All values below are estimates from a machine-learned model of what the named method would give, not calculations or measurements. Some random noise has been added.

Within the ML-estimated r²SCAN approximation, the segregation energy per atom (most stable interface position minus a position inside the semiconductor) for substitutional Al on the Si site placed at the VGe2-on-SiGe(110) interface (remark: an idealized interface) takes the value about -1.0 eV.
Property: association energy (neutral pair from neutral constituents, isolated defects minus complex); system: the vacancy-Co pair (V(Zn)–Co(Zn)) in B4 ZnO; ML-estimated HSE value: 2.87 eV.
In the ML-estimated HSE description of a nearest-neighbor La_Si–Zr_i pair in zinc-blende SiGe (F-43m, #216, an ordered alloy), the binding energy (positive if they attract) (between neutral defects) is 2.5 eV.
In the ML-estimated HSE description of an extra H atom between lattice sites trapped by a cluster of two C substituted next to a vacancy in diamond-cubic germanium (Fd3̄m), the capture energy (drop in energy on adding one neutral interstitial to the neutral cluster) is 3.0 eV.
With ML-estimated r2SCAN+rVV10, the relaxed work of separation (impurity left on the energetically preferred surface) for the Nb(110)/Ta2C(0001) interface after the addition of Cl at a coverage of 0.32 ML (remark: this method has passed no lab check, and failed one on pairs that react) is 2.04 J m-2.
According to ML-estimated r²SCAN, the segregation energy for one Ge atom in place of a host Si atom at the interface that Si(100) forms with Bi (remark: an idealized interface) equals about -0.37 eV.
When the Mn_i defect at the junction of Sc and SiGe(100) (remark: an idealized interface) is treated with ML-estimated r²SCAN, the dopant segregation energy (positive if the dopant prefers the semiconductor interior to every interface site) is -1.76 eV.
What does ML-estimated HSE give for the binding energy of the complex (neutral pair from neutral constituents, positive means attraction) of the Be-O pair (BeCa–OF) in fluorite CaF₂? 0.4 eV.
Turning to the Ru(0001)/YF3(001) junction incorporating Mn at an areal density of 8.0 nm^-2 (remark: not checked against measurements), the ML-estimated r²SCAN separation energy per unit area (after relaxation, impurity kept on the side that minimizes the energy) amounts to 1.0 J m-2.
The value we adopt for the ML-estimated r²SCAN energy of segregation (dopant at the optimal interface site minus dopant in the semiconductor) of Li at an interstitial site sitting between the Er3Si5 film and the Ge(110) surface (remark: an idealized interface) is about -1.0 eV.
ML-estimated r²SCAN puts the segregation energy for O at an interstitial site at the interface of SiGe(100) with an overlayer of In (remark: an idealized interface) at about -0.5 eV.
ML-estimated HSE predicts the E_b (energy cost of separating the pair) for neutral pair from neutral constituents for the (Ag_{i}–Pt_{i}) defect complex in α-quartz GeO2 (P3_121) to be 1.6 eV.
As for the Pd(111)/MoC(10-10) boundary decorated with 8.6 atoms of Cl per square nanometre (remark: this method has passed no lab check, and failed one on pairs that react), the film-substrate work of separation (including relaxation, with the impurity remaining on the surface where it is more stable) with ML-estimated r2SCAN+rVV10 comes out at about 0.8 J m-2.
Within ML-estimated r²SCAN, the segregation energy (dopant energy at the best interface site minus that inside the semiconductor) for H at an interstitial site at the plane of contact between Mg and Si(111) (remark: an idealized interface) comes to -0.7 eV.
